{"formula": "Y₉Sc₂BiSe₁₂O₆", "sg": "P1̄, No. 2", "xc": "ML-DFT (r2SCAN)", "phonon free energy at 600 K [meV atom⁻¹]": -144}
{"formula": "magnesium diiodide", "sg": "P6₃mc, No. 186", "xc": "ML-r2SCAN+rVV10", "phonon free energy at 600 K [meV atom⁻¹]": -223}
{"formula": "Ga(OH)₂Cl", "sg": "Pnma, No. 62", "xc": "ML-r2SCAN+rVV10", "phonon free energy at 600 K [meV atom⁻¹]": 51}
{"formula": "V4NbC5", "sg": "I4/mmm", "xc": "ML-DFT (r2SCAN)", "phonon free energy at 600 K [meV atom⁻¹]": -12}